Rough figures, taken from calculations and perturbed at random.

Turning to the S_N-Zn_Ga associate in GaN (gallium(III) nitride), the approximate HSE06 association energy for S_N⁺ + Zn_Ga⁻ -> (S_N-Zn_Ga)⁰ (positive = bound) amounts to 1.01 eV.
Evaluating the charge-state transition level (+/2+) referenced to the VBM for the C_O-Ti_In associate in bixbyite indium sesquioxide (Ia-3) with approximate r2SCAN gives about 2.1 eV.
When a Σ7(123) grain boundary in W with O in hole 1 is treated with approximate LDA (VASP, on a learned potential's structure), the segregation energy per defect is -2.76 eV.
The approximate r2SCAN prediction for the 3D migration barrier of diffusion of In-site Zn via In vacancies in In2O3 (indium sesquioxide) (Ia-3, bixbyite, 4- charge state) (remark: The guest and the vacancy have formal charges of one sign, so they may repel, and be kept together only by the definition) is 1.9 eV.
Question: For Se in place of Ge or Si at the interface of Si0.5Ge0.5 on Si(110) (1.19×10¹⁴ per cm²) (remark: the alloy is an ordered stand-in), what is the impurity energy in bulk Si0.5Ge0.5 relative to bulk silicon in approximate r2SCAN? Answer: -0.07 eV.
Going by approximate HSE06, the metastable charge-state transition level (2-/-) referenced to the VBM for the point defect Vac_Hf in HfSiO4 (hafnium orthosilicate) (I4_1/amd) should be about 1.49 eV.
Note on the As_C-O_C associate in diamond (carbon): association energy for As_C⁺ + O_C⁰ -> (As_C-O_C)⁺ (positive = bound) with approximate HSE06 is about 1.56 eV.
The approximate r2SCAN number for the conduction band offset ΔE_c (positive if lower in GaN) of the In0.25Ga0.75N/GaN(0001) heterojunction is -0.62 eV.
Note that the approximate HSE06 association energy for Ca_Zr²⁻ + La_Zr⁻ -> (Ca_Zr-La_Zr)³⁻ (positive = bound) for Ca on Zr's site next to La on Zr's site in monoclinic ZrO2 (P21/c) is -0.8 eV.
The approximate r2SCAN activation energy of diffusion for diffusion of Rh-site Si via Rh vacancies in Rh (metallic rhodium) is about 2.81 eV.
The approximate HSE06 data give the association energy for neutral pair from neutral constituents (positive = bound) for the N_O-H_i associate in rhombohedral lanthanum aluminum oxide (R-3c) as about 4.68 eV.
Our approximate HSE06 estimate of the metastable charge-state transition level (0/+) under the CBM for the W_In-Vac_In associate in bixbyite indium sesquioxide (Ia-3) is about 1.58 eV.
